crystal  symmetry  case  theory  four-phonon share of heat-carrying phonon scattering in per cent
RbCr3S5  C2/m  at 300 K  ML-r2SCAN meta-GGA  9.3
Ra2Mn2CoCO3F9  R-3  at 300 kelvin  ML-r2SCAN+U  12.5
Ba2VCr3Bi6O22  P-1  at 300 K  ML-r2SCAN meta-GGA  16.3
Mn(PO4)Cl  P-1  at 300 K  ML-r2SCAN+U  10.0
ScIn3N4  P212121  at 300 kelvin  ML-r2SCAN meta-GGA  4.23
K2Nb6VCl18  R-3  at 300 kelvin  ML-r2SCAN+U  12.8
Ca2ScGaS5  P-1  at 300 kelvin  ML-r2SCAN meta-GGA  10.4
HgV2O(AsO4)2  Pnma  at 300 kelvin  ML-r2SCAN+U  20.6